Machine-learning estimates for materials that may not exist:

When AlAs0.625Sb0.375/In0.6875Al0.3125As on InP(001) is calculated with ML-HSE06 + SOC (remark: this method failed a lab check), the VBO (AlAs0.625Sb0.375 relative to In0.6875Al0.3125As) is 0.04 eV. We ran ML-HSE06 + SOC on In0.875Ga0.125As/In0.8125Al0.0625Ga0.125As0.375P0.625 on InAs(001) (remark: this method failed a lab check) and found that its VBO (In0.875Ga0.125As relative to In0.8125Al0.0625Ga0.125As0.375P0.625) is 0.12 eV. When the InxAl1−xAs (x = 0.8125)/In0.9375Ga0.0625As0.3125P0.6875 interface, strained to In0.875Al0.125As (001) is calculated with ML-HSE06 + SOC (remark: this method failed a lab check), the VBO (In0.8125Al0.1875As relative to In0.9375Ga0.0625As0.3125P0.6875) is 0.10 eV. When the AlxGa1−xSb (x = 0.5625)/Al0.375Ga0.625As0.625Sb0.375 interface, strained to GaSb (110) is calculated with ML-HSE06 + SOC (remark: this method failed a lab check), the VBO (Al0.5625Ga0.4375Sb relative to Al0.375Ga0.625As0.625Sb0.375) is 0.10 eV. When the In0.5625Ga0.4375As0.6875Sb0.3125/AlxGa1−xSb (x = 0.4375) interface, strained to In0.6875Ga0.3125As (001) is calculated with ML-HSE06 + SOC (remark: this method failed a lab check), the VBO (In0.5625Ga0.4375As0.6875Sb0.3125 relative to Al0.4375Ga0.5625Sb) is -0.23 eV. When the GaAs1−xPx (x = 0.75)/AlAs1−xPx (x = 0.4375) interface, strained to In0.3125Ga0.6875As (001) is calculated with ML-HSE06 + SOC (remark: this method failed a lab check), the VBO (GaAs0.25P0.75 relative to AlAs0.5625P0.4375) is 0.52 eV. When the In0.25Al0.6875Ga0.0625As/Al0.9375Ga0.0625As0.75Sb0.25 interface, strained to Zn0.6875Cd0.3125Se (110) is calculated with ML-HSE06 + SOC (remark: this method failed a lab check), the VBO (In0.25Al0.6875Ga0.0625As relative to Al0.9375Ga0.0625As0.75Sb0.25) is -0.21 eV. We ran ML-HSE06 + SOC on the In0.5625Al0.125Ga0.3125As/AlAs1−xSbx (x = 0.625) interface, strained to InP (001) (remark: this method failed a lab check) and found that its VBO (In0.5625Al0.125Ga0.3125As relative to AlAs0.375Sb0.625) is -0.19 eV. We ran ML-HSE06 + SOC on the InxGa1−xAs (x = 0.3125)/In0.1875Al0.8125As0.0625P0.9375 interface, strained to InP (001) (remark: this method failed a lab check) and found that its VBO (In0.3125Ga0.6875As relative to In0.1875Al0.8125As0.0625P0.9375) is 0.61 eV. When In0.3125Al0.6875P/Al0.1875Ga0.8125As0.875P0.125 on GaAs(001) is calculated with ML-HSE06 + SOC (remark: this method failed a lab check), the VBO (In0.3125Al0.6875P relative to Al0.1875Ga0.8125As0.875P0.125) is -0.67 eV. When Si0.46875Ge0.53125/Ge0.875Sn0.125 on Si0.75Ge0.25(001) is calculated with ML-HSE06 + SOC (remark: this method failed a lab check), the VBO (Si0.46875Ge0.53125 relative to Ge0.875Sn0.125) is -0.77 eV. We ran ML-HSE06 + SOC on the ZnSe1−xTex (x = 0.8125)/InxAl1−xAs (x = 0.0625) interface, strained to InP (001) (remark: this method failed a lab check) and found that its VBO (ZnSe0.1875Te0.8125 relative to In0.0625Al0.9375As) is 0.29 eV. When the Ge/Zn0.1875Cd0.3125Mg0.5S interface, strained to Ge (110) is calculated with ML-HSE06 + SOC (remark: this method failed a lab check), the VBO (Ge relative to Zn0.1875Cd0.3125Mg0.5S) is 2.49 eV. When the AlxGa1−xSb (x = 0.3125)/In0.3125Al0.6875As0.5P0.5 interface, strained to GaSb (001) is calculated with ML-HSE06 + SOC (remark: this method failed a lab check), the VBO (Al0.3125Ga0.6875Sb relative to In0.3125Al0.6875As0.5P0.5) is 0.68 eV. When the InxGa1−xP (x = 0.9375)/Cd0.875Mg0.125S0.8125Te0.1875 interface, strained to InP (001) is calculated with ML-HSE06 + SOC (remark: this method failed a lab check), the VBO (In0.9375Ga0.0625P relative to Cd0.875Mg0.125S0.8125Te0.1875) is 0.39 eV. We ran ML-HSE06 + SOC on Zn0.4375Mg0.5625Se/In0.125Al0.875As0.5625Sb0.4375 on Zn0.625Cd0.375Se(001) (remark: this method failed a lab check) and found that its VBO (Zn0.4375Mg0.5625Se relative to In0.125Al0.875As0.5625Sb0.4375) is -1.66 eV. We ran ML-HSE06 + SOC on the InxAl1−xAs (x = 0.75)/In0.4375Al0.5625As0.5625P0.4375 interface, strained to InP (001) (remark: this method failed a lab check) and found that its VBO (In0.75Al0.25As relative to In0.4375Al0.5625As0.5625P0.4375) is 0.32 eV. We ran ML-HSE06 + SOC on the Al0.0625Ga0.9375As0.4375Sb0.5625/In0.5Al0.4375Ga0.0625As0.875Sb0.125 interface, strained to In0.875Al0.125As (001) (remark: this method failed a lab check) and found that its VBO (Al0.0625Ga0.9375As0.4375Sb0.5625 relative to In0.5Al0.4375Ga0.0625As0.875Sb0.125) is 0.47 eV. When the In0.5625Ga0.4375As0.5Sb0.5/In0.8125Al0.1875As0.125P0.5625Sb0.3125 interface, strained to GaSb (001) is calculated with ML-HSE06 + SOC (remark: this method failed a lab check), the VBO (In0.5625Ga0.4375As0.5Sb0.5 relative to In0.8125Al0.1875As0.125P0.5625Sb0.3125) is 0.28 eV. We ran ML-HSE06 + SOC on the InxGa1−xAs (x = 0.9375)/InxAl1−xP (x = 0.875) interface, strained to InP (001) (remark: this method failed a lab check) and found that its VBO (In0.9375Ga0.0625As relative to In0.875Al0.125P) is 0.60 eV. When the Hg0.25Mg0.75Se0.8125Te0.1875/InxAl1−xAs (x = 0.5) interface, strained to GaSb (110) is calculated with ML-HSE06 + SOC (remark: this method failed a lab check), the VBO (Hg0.25Mg0.75Se0.8125Te0.1875 relative to In0.5Al0.5As) is -0.84 eV. We ran ML-HSE06 + SOC on the GaAs/Hg0.3125Zn0.5625Mg0.125S0.3125Se0.6875 interface, strained to GaAs (110) (remark: this method failed a lab check) and found that its VBO (GaAs relative to Hg0.3125Zn0.5625Mg0.125S0.3125Se0.6875) is 0.76 eV. We ran ML-HSE06 + SOC on In0.8125Ga0.1875As/GaAs on GaP(001) (remark: this method failed a lab check) and found that its VBO (In0.8125Ga0.1875As relative to GaAs) is 0.30 eV. When Al0.8125Ga0.1875P/GaP on GaAs(110) is calculated with ML-HSE06 + SOC (remark: this method failed a lab check), the VBO (Al0.8125Ga0.1875P relative to GaP) is -0.48 eV.